Surrogate-model predictions

ML-predicted r2SCAN+rVV10 gives a Co2FeAl(110)/Zr5Te4(100) junction a work of interfacial separation of 1.39 J/m2.